Estimated by a model fitted to DFT

Task: estimate the ML-predicted r2SCAN+rVV10 result for Fd-3m Ge(100) on I4/mcm AgAuF4(100).
Answer: work of separation W_sep 2.28 J/m^2

Task: estimate the ML-predicted r2SCAN+rVV10 result for W-ended CuAl2-type W2B(001) with a Li(110) overlayer (remark: this method has passed no lab check, and failed one on pairs that react).
Answer: work of separation W_sep 2.5 J/m^2

Q: What does ML-predicted r2SCAN+rVV10 give for WN(0001) [P-6m2] on NdZn(111) [Pm-3m]?
A: The work of separation W_sep is 3.97 J/m^2.

Q: What does ML-predicted r2SCAN+rVV10 give for Pm-3m NbIr3(110) on P4/mmm FePt(100)?
A: The work of separation W_sep is 6.61 J/m^2.

Q: What does ML-predicted r2SCAN+rVV10 give for Pbca HfO2(010) on I-42m Zr3GeO8(001)?
A: The work of separation W_sep is 3.38 J/m^2.

Task: estimate the ML-predicted r2SCAN+rVV10 result for SrZnF4(101) [I41/a] on CaWO4(101) [I41/a].
Answer: work of separation W_sep 1.57 J/m^2

Task: estimate the ML-predicted r2SCAN+rVV10 result for Nb3B4(101) [Immm] on RbO(011) [Immm] (remark: this method failed a lab check: work of separation).
Answer: work of separation W_sep 1.69 J/m^2

Task: estimate the ML-predicted r2SCAN+rVV10 result for BaTiO3(11-20) [R3m] on Sr2Nb2O7(010) [Cmc21].
Answer: work of separation W_sep 1.04 J/m^2

Q: What does ML-predicted r2SCAN+rVV10 give for N-ended ε-Fe2N-type Ta2N(11−21) with a CuZn(110) overlayer (remark: this method has passed no lab check, and failed one on pairs that react)?
A: The work of separation W_sep is 2.02 J/m^2.

Task: estimate the ML-predicted r2SCAN+rVV10 result for P-3m1 Ni2In3(10-10) on P4/nmm AcOCl(001) (remark: this method failed a lab check: work of separation).
Answer: work of separation W_sep 0.36 J/m^2

Task: estimate the ML-predicted r2SCAN+rVV10 result for BaCu2O2(001) [I41/amd] on CdS(110) [F-43m].
Answer: work of separation W_sep 1.03 J/m^2

Task: estimate the ML-predicted r2SCAN+rVV10 result for Hf(10-10) [P63/mmc] on LaBi(100) [Fm-3m].
Answer: work of separation W_sep 1.97 J/m^2

Q: What does ML-predicted r2SCAN+rVV10 give for Ti6Ge5(010) [Ibam] on SiC(110) [F-43m] (remark: this method failed a lab check: work of separation)?
A: The work of separation W_sep is 2.93 J/m^2.

Q: What does ML-predicted r2SCAN+rVV10 give for FeB(210) [Pnma] on Pt(110) [Fm-3m]?
A: The work of separation W_sep is 4.35 J/m^2.

Q: What does ML-predicted r2SCAN+rVV10 give for Pm-3m BaMoO3(110) on P63/mmc InGaO3(0001) (remark: this method failed a lab check: work of separation)?
A: The work of separation W_sep is 2.06 J/m^2.

Task: estimate the ML-predicted r2SCAN+rVV10 result for TbHg(100) [Pm-3m] on CaAg(111) [Cmcm].
Answer: work of separation W_sep 1.73 J/m^2

Task: estimate the ML-predicted r2SCAN+rVV10 result for ZrTe(10-10) [P-6m2] on NaMgAs(001) [P4/nmm] (remark: this method failed a lab check: work of separation).
Answer: work of separation W_sep 0.34 J/m^2

Task: estimate the ML-predicted r2SCAN+rVV10 result for RuAl(110) [Pm-3m] on Zn2V2O7(110) [C2/m] (remark: this method failed a lab check: work of separation).
Answer: work of separation W_sep 1.64 J/m^2

Task: estimate the ML-predicted r2SCAN+rVV10 result for NbSi2(10-10) [P6222] on As2S3(010) [P21/c] (remark: this method failed a lab check: work of separation).
Answer: work of separation W_sep 1.83 J/m^2

Q: What does ML-predicted r2SCAN+rVV10 give for CoSi(110) [P213] on HoHg(110) [Pm-3m]?
A: The work of separation W_sep is 2.71 J/m^2.

Task: estimate the ML-predicted r2SCAN+rVV10 result for Pm-3m MgAu(110) on Pm-3n Nb3Sn(110).
Answer: work of separation W_sep 2.9 J/m^2

Q: What does ML-predicted r2SCAN+rVV10 give for MgTe2(100) [Pa-3] on SnTe(100) [Fm-3m]?
A: The work of separation W_sep is 0.34 J/m^2.

Q: What does ML-predicted r2SCAN+rVV10 give for RuAl(100) [Pm-3m] on LuMg(100) [Pm-3m]?
A: The work of separation W_sep is 4.81 J/m^2.

Q: What does ML-predicted r2SCAN+rVV10 give for CuInS2(110) [I-42d] on HfSe3(001) [P21/m]?
A: The work of separation W_sep is 0.42 J/m^2.

Q: What does ML-predicted r2SCAN+rVV10 give for HfW2(111) [Fd-3m] on GdGaO3(110) [Pnma] (remark: this method failed a lab check: work of separation)?
A: The work of separation W_sep is 3.24 J/m^2.

Task: estimate the ML-predicted r2SCAN+rVV10 result for R-3m LiPb(01-12) on P-4m2 InGaSb2(112) [zincblende (110)] (remark: this method failed a lab check: work of separation).
Answer: work of separation W_sep 0.76 J/m^2

Task: estimate the ML-predicted r2SCAN+rVV10 result for Sc2C(10-10) [P-3m1] on SrRuO3(010) [Pnma].
Answer: work of separation W_sep 4.75 J/m^2

Task: estimate the ML-predicted r2SCAN+rVV10 result for Ni3Se2(10-11) [R32] on PtSn(10-11) [P63/mmc].
Answer: work of separation W_sep 1.6 J/m^2

Q: What does ML-predicted r2SCAN+rVV10 give for Bi2Al4O9(100) [Pbam] on BaZnF4(010) [Cmc21]?
A: The work of separation W_sep is 0.59 J/m^2.

Q: What does ML-predicted r2SCAN+rVV10 give for Ir4Si5(001) [P21/m] on PdSb2(111) [Pa-3]?
A: The work of separation W_sep is 2.57 J/m^2.

Q: What does ML-predicted r2SCAN+rVV10 give for NdPt2(110) [Fd-3m] on K2PdCl6(110) [Fm-3m] (remark: this method failed a lab check: work of separation)?
A: The work of separation W_sep is 2.04 J/m^2.

Q: What does ML-predicted r2SCAN+rVV10 give for HfGe2(001) [Cmcm] on Li(100) [Im-3m]?
A: The work of separation W_sep is 1.88 J/m^2.